Rough figures, taken from calculations and perturbed at random

Compound	Space group	Case	Functional	Remark	Result
polar orthorhombic HfO2	-	nearest-neighbour pair of the O vacancy and one Y atom in place of a host Hf atom	approximate HSE06	-	transition level above valence band (+2/+1) 0 eV
Hf0.5Zr0.5O2 in hafnia's polar orthorhombic form, with Hf and Zr in alternate (001) planes	-	Ta occupying one Hf site and the Hf monovacancy side by side	approximate HSE06	Ta_Hf–v_Hf(-4) may not be converged	ε(-3/-4) referenced to the valence band edge 4.89 eV
α-Al2O3	R-3c	nearest-neighbor pair of nitrogen on the oxygen site and hafnium replacing an aluminum atom	approximate HSE06	-	-1/-2 thermodynamic level (from VBM) 7.29 eV
wurtzite GaN	P63mc	C atom occupying a Ga site paired with a missing N atom	approximate HSE06	C_Ga–v_N can rearrange into a lower defect	ε(+1/0) − E_V 3.54 eV
4H-SiC	-	O_C substitutional defect paired with Ga at a site normally held by Si at nearest-neighbour distance	approximate HSE06	-	transition level above valence band (+1/0) 2.61 eV
wurtzite AlN	-	Si on the Al sublattice and the S_N substitutional defect side by side	approximate HSE06	at or just beyond a band edge in HSE06	transition level for 0/-2 relative to the VBM 5.72 eV
alpha-quartz SiO2	P3221	complex of Mg substituting for Si and C occupying one O site at nearest-neighbour separation	approximate HSE06	-	transition level above valence band (0/-1) 5.87 eV
rhombohedral perovskite LaAlO3	-	substitutional F on the O site and an empty La lattice site on neighbouring sites	approximate HSE06	-	(+1/0) level measured from the valence band maximum 0.3 eV